compound; method; valence band step from the substrate to the film [eV]
I4/mcm SrS2(100) on R-3 MgPdF6(01-12); ML-r²SCAN+rVV10 with HSE06 band edges; 3.58